According to ML-r2SCAN+rVV10, the (0001) surface plane of KSmSe₂ (R3̄m, no. 166) (remark: 4f levels left out) has an ionization potential of 2.23 eV.